Y in Cu at 700 K / ML-r²SCAN / free energy change per solute atom on segregation from the bulk to grain boundaries -1.42 eV
Bi-doped W at 500 K / ML-r²SCAN / free energy change per solute atom on segregation from the bulk to grain boundaries -2.33 eV
Br-doped Ni at 550 K / ML-r²SCAN / free energy change per solute atom on segregation from the bulk to grain boundaries -1.27 eV
Co-doped Pt at 400 K / ML-r²SCAN / free energy change per solute atom on segregation from the bulk to grain boundaries 0.04 eV
Zr-doped Ir at 650 K / ML-r²SCAN / free energy change per solute atom on segregation from the bulk to grain boundaries -0.76 eV
Mn-doped Ir at 700 K / ML-r²SCAN / free energy change per solute atom on segregation from the bulk to grain boundaries -0.15 eV
Hg-doped Pt at 550 K / ML-r²SCAN / free energy change per solute atom on segregation from the bulk to grain boundaries -0.35 eV
In in Ta at 900 K / ML-r²SCAN / free energy change per solute atom on segregation from the bulk to grain boundaries -0.34 eV
Mn in Ir at 500 K / ML-r²SCAN / free energy change per solute atom on segregation from the bulk to grain boundaries -0.17 eV
Ru in Al at 900 K / ML-r²SCAN / free energy change per solute atom on segregation from the bulk to grain boundaries -0.47 eV
Na in Ta at 750 K / ML-r²SCAN / free energy change per solute atom on segregation from the bulk to grain boundaries -1.00 eV
Ge-doped Co at 550 K / ML-r²SCAN / free energy change per solute atom on segregation from the bulk to grain boundaries -0.33 eV
Te-doped Al at 850 K / ML-r²SCAN / free energy change per solute atom on segregation from the bulk to grain boundaries -1.07 eV
S-doped Al at 500 K / ML-r²SCAN / free energy change per solute atom on segregation from the bulk to grain boundaries -1.07 eV
V-doped Ir at 500 K / ML-r²SCAN / free energy change per solute atom on segregation from the bulk to grain boundaries -0.15 eV
Bi in Cu at 800 K / ML-r²SCAN / free energy change per solute atom on segregation from the bulk to grain boundaries -1.01 eV